Estimates, from a fitted model

Columns: ML-estimated bandgap [eV]; ML-estimated formation enthalpy [eV/atom]; ML-estimated Debye temperature [K]
Pb$_{0.7}$Cd$_{0.3}$Se: 0.76 -0.53 170
In$_{2}$FeSe$_{0.1}$S$_{3.9}$: 1.4 -0.69 260
Cd$_{5}$InGaS$_{8}$: 2.5 -0.78 220
Sr$_{2.88}$Cu$_{0.12}$GeO: 1.0 -1.6 290
Na$_{0.98}$In$_{2}$SiAg$_{1.02}$S$_{6}$: 2.7 -0.80 230
AgP$_{3}$H$_{2}$O$_{9}$: 4.4 -1.9 320
Rb$_{3}$Mn$_{3}$V$_{4}$O$_{16}$: 1.3 -2.4 320
Rb2MnGe3Se8: 2.0 -0.72 170
Li2Cd3(SO3)4: 5.0 -1.6 300
CsNiPO$_{4}$: 4.2 -2.2 320
KTa$_{3}$(WO$_{6}$)$_{2}$: 2.1 -2.7 390
Sn0.07Ge0.93Se: 1.1 -0.28 210
Nd$_{2}$Fe$_{2}$B$_{4}$S$_{5}$O$_{6}$: 2.2 -2.1 370
Zn0.91Mn0.09Ga2Se4 (space group I-42m): 2.3 -0.78 250
HoWBiO$_{6}$: 3.1 -2.5 330
PO$_{3}$: 7.4 -2.1 370
KCd$_{4}$In$_{5}$Se$_{12}$: 1.7 -0.72 170
Ba2SrIn2O6: 3.1 -2.5 320
K$_{2}$Si$_{0.8}$Ge$_{1.2}$Te$_{5}$: 1.0 -0.55 140
CsSn$_{0.13}$Pb$_{0.87}$I$_{3}$: 1.6 -1.1 110
K$_{1.92}$Cs$_{0.08}$SnO$_{3}$: 3.6 -1.9 310
Na2SeWO6: 4.3 -1.9 310
Ba$_{2}$SrHo$_{2}$O$_{6}$: 5.0 -3.4 330
La$_{3}$LuMg$_{3}$ZnTe$_{10}$: 1.3 -1.4 200
Hg$_{2}$Si$_{0.05}$Ge$_{0.95}$Se$_{4}$: 1.2 -0.30 170
Sn$_{0.02}$Si$_{0.98}$Sb: 1.2 0.00 230
Ca3Yb2O5F2: 4.5 -3.7 430
Na$_{0.01}$Li$_{0.99}$BiS$_{2}$: 0.47 -0.78 230
Zr$_{0.5}$Ti$_{0.5}$S$_{3}$ (space group P2$_{1}$/m): 1.4 -1.4 320
Nd$_{8}$In$_{2}$S$_{15}$: 2.1 -2.0 290
TiAlB$_{14}$ (space group Imma): 1.3 -0.22 1100
CaCuO$_{3}$: 1.1 -1.7 500